Calculated results with some random noise added

* 3C-SiC, Al substituting for Si paired with a missing Si atom: approximate HSE06 (remark: Al_Si–v_Si can rearrange into a lower defect; v_Si can rearrange into a lower defect) reaction energy gain for Al_Si(-1) + v_Si(-1) → Al_Si–v_Si(-2) -0.75 eV
* crystalline InGaZnO4, with Ga and Zn ordered in rows, Mg substituting for Zn paired with Si at a Ga site: approximate HSE06 binding energy (positive if they attract) (between neutral defects) -0.28 eV